K2AuSiIr4 (I-42m) / ML-r2SCAN / visible transmittance T_vis at a film thickness of 10 nm 28.3 %